Calculated results with some random noise added

{"compound": "zinc-blende GaAs", "space_group": "F-43m", "system": "S on As's site next to a vacancy of As", "method": "approximate HSE06 hybrid DFT", "remark": "S_As–v_As can rearrange into a lower defect; v_As can rearrange into a lower defect", "binding energy (positive if they attract) (S_As(+1) + v_As(+1) → S_As–v_As(+2)) [eV]": 0.12}